Estimates from a network trained on simulations for materials that may not exist (not simulated directly).

LiZnAsO4·H2O (Pna21) | ML-DFT-r2SCAN | effective mass of a hole (m*_h): 9.3 m_e
BaCa2RhO6 (P21/c, No. 14) | ML-DFT-r2SCAN | effective mass of a hole (m*_h): 7.0 m_e
CaCdAg2I3Cl3 (C2/m) | ML-r²SCAN+rVV10 | effective mass of a hole (m*_h): 1.53 m_e
Li4CrVO6 (C2, No. 5) | ML-r²SCAN+U | effective mass of a hole (m*_h): 8.3 m_e
AgIn2AsTe2 (I-4m2, No. 119) | ML-HSE06 with spin-orbit coupling where it matters, averaged at 300 K, over all directions | HSE06 mean hole effective mass m_h*: 0.41 m_e
Ac4H4BrN3F4 (P-1) | ML-r²SCAN+rVV10 | effective mass of a hole (m*_h): 3.9 m_e
C6H5Cl3KNO5Ru (P-1) | ML-r²SCAN+rVV10 | effective mass of a hole (m*_h): 20.3 m_e
RbNa4NbO5 (P-1, No. 2) | ML-DFT-r2SCAN | effective mass of a hole (m*_h): 12.2 m_e